Rough figures, taken from calculations and perturbed at random.

The electron injection barrier shift obtained with approximate r2SCAN (VASP, relaxed, k points: 6) for substitutional Ga on Si site 1 (2 Ge and 2 Si neighbors) in layer 1 of the a-Ti0.50(Si,Ge)0.50/Si0.5Ge0.5 interface (sample 11) is about 0.46 eV.
Method: approximate DFT-HSE06; property: association energy ((F_O–Hf_Zr)^{+1} from F_O^{+1} + Hf_Zr^{0}, positive means attraction); structure: a defect pair of a fluorine dopant on an oxygen site and a hafnium dopant on a zirconium site in monoclinic O2Zr; value: about 0.35 eV.
In the case of the O-doped Cu Σ11(113) grain boundary with one loose-site substitution per 4-fold cell, the segregation energy normalized by the number of defects from approximate r2SCAN (Ansatz, on a learned potential's structure, mesh ang: 32) is about 0.47 eV.
For P6_3/mmc Ru(10-10) on C2/c Ba2ZnO3(001) (remark: this method failed a lab check: work of separation), we find the approximate r2SCAN+rVV10 work of separation (WoS) to be 2.29 J m-2.
Note that the approximate DFT-HSE06 migration barrier for 3D percolation for silver hopping between interstitial positions in GaSb (charge state +1) is about 0.30 eV.
